ML estimates (not first-principles results).

Calculations on tetragonal TaMo7Ge4Ga12(110) surface [P4/mmm] with ML-DFT-r2SCAN yield a surface energy per unit area of 1.39 J/m2.
Calculations on orthorhombic Ba2Sr6Mg(010) surface [Immm] with ML-DFT-r2SCAN yield a surface energy per unit area of 0.36 J/m2.
With ML-DFT-r2SCAN, we obtain for the (101) surface of LiPdCoS4 [Imma] a surface energy per unit area of 0.79 J/m2.
With ML-r2SCAN+U, we obtain for tetragonal NiCoTeO6(100) surface [P42nm] a surface energy per unit area of 1.24 J/m2.
Calculations on the (12-32) surface of Ta2AgZr3 [R-3m] with ML-DFT-r2SCAN yield a surface energy per unit area of 1.96 J/m2.
With ML-DFT-r2SCAN, we obtain for orthorhombic Li2BeO2(201) surface [Pmma] a surface energy per unit area of 0.78 J/m2.
Calculations on tetragonal La10Mn8Ga16Sn2Ru(112) surface [P42/mmc] with ML-DFT-r2SCAN yield a surface energy per unit area of 1.12 J/m2.
Calculations on the (102) surface of Co5Sb2Pd11Pt [Pm] with ML-DFT-r2SCAN yield a surface energy per unit area of 1.46 J/m2.